# Estimates from a network trained on simulations

amorphous Ge–Sb–Se (31 at.% Ge, 18 at.% Sb and 51 at.% Se); ML-r²SCAN+rVV10 (remark: a learned potential made the glass); mean bond length ⟨d⟩ 2.537 Å
amorphous La40W34Al26 oxide; ML-r²SCAN+rVV10 (remark: a learned potential made the glass); mean bond length ⟨d⟩ 2.174 Å
amorphous W–Si–B–H (12 at.% W, 40 at.% Si, 9 at.% B and 39 at.% H, density 1.872 g/cm³); ML-r²SCAN+rVV10 (remark: a learned potential made the glass); mean bond length ⟨d⟩ 2.158 Å
amorphous Ba51In49 oxide; ML-r²SCAN+rVV10 (remark: a learned potential made the glass); mean bond length ⟨d⟩ 2.470 Å
amorphous Ta54B37Si9 oxide; ML-r²SCAN+rVV10 (remark: a learned potential made the glass); mean bond length ⟨d⟩ 1.782 Å
amorphous In–Ga–Te–Se (14 at.% In, 4 at.% Ga, 11 at.% Te and 71 at.% Se); ML-r²SCAN+rVV10 (remark: a learned potential made the glass); mean bond length ⟨d⟩ 2.575 Å
amorphous Ge–Te–Se (32 at.% Ge, 45 at.% Te and 23 at.% Se); ML-r²SCAN+rVV10 (remark: a learned potential made the glass); mean bond length ⟨d⟩ 2.568 Å
amorphous Fe54Co27B19; ML-DFT-r2SCAN (remark: a learned potential made the glass); mean bond length ⟨d⟩ 2.462 Å
amorphous Zr-Si-Hf-O-N (cation ratio Zr:Si:Hf = 45:32:23, N/(N+O) = 0.45); ML-r²SCAN+rVV10 (remark: a learned potential made the glass); mean bond length ⟨d⟩ 2.047 Å
amorphous HfTaSiOx (Hf:Ta:Si = 60:28:12); ML-r²SCAN+rVV10 (remark: a learned potential made the glass); mean bond length ⟨d⟩ 2.029 Å
amorphous Ge–Te–Se (8 at.% Ge, 57 at.% Te and 35 at.% Se); ML-r²SCAN+rVV10 (remark: a learned potential made the glass); mean bond length ⟨d⟩ 2.630 Å
amorphous N56Co26P18; ML-DFT-r2SCAN (remark: a learned potential made the glass); mean bond length ⟨d⟩ 2.102 Å
Ga–Si–B glass (84 at.% Ga, 7 at.% Si and 9 at.% B); ML-DFT-r2SCAN (remark: a learned potential made the glass); mean bond length ⟨d⟩ 2.548 Å
amorphous Sc–Ge–Se (14 at.% Sc, 16 at.% Ge and 70 at.% Se); ML-r²SCAN+rVV10 (remark: a learned potential made the glass); mean bond length ⟨d⟩ 2.422 Å
amorphous B54Si46 oxynitride with 46% N; ML-r²SCAN+rVV10 (remark: a learned potential made the glass); mean bond length ⟨d⟩ 1.554 Å
amorphous SiTaHfOx (Si:Ta:Hf = 36:35:29); ML-r²SCAN+rVV10 (remark: a learned potential made the glass); mean bond length ⟨d⟩ 1.899 Å